Estimates from a network trained on simulations (not calculations):

ML-r2SCAN predicts that the Al host with O solute at T = 700 K has a free energy of segregation to grain boundaries of -0.31 eV.
ML-r2SCAN predicts that the Co host with In solute at T = 500 K has a free energy of segregation to grain boundaries of -0.68 eV.